{"compound": "Ca2OSe", "space_group": "P4/nmm, #129", "method": "ML-DFT (r2SCAN)", "F_vib including zero-point energy at 50 K [meV per atom]": 41}
{"compound": "SnIr3Os", "space_group": "Cmce, #64", "method": "ML-DFT (r2SCAN)", "66 component of the elastic stiffness tensor in Voigt notation [GPa]": 133}